CrSr3N3 (Cmcm)
functional: ML-r2SCAN
modulus of rigidity (G): 42.5 GPa

GaEuKTe3 (P21/m)
functional: ML-r²SCAN+rVV10
modulus of rigidity (G): 12.2 GPa

Cu3O4 (P-1)
functional: ML-r2SCAN
incompressibility: 88 GPa

GeTa2O6 (Pnma)
functional: an ML model of an optimally tuned hybrid with spin-orbit coupling
predicted energy band gap: 3.73 eV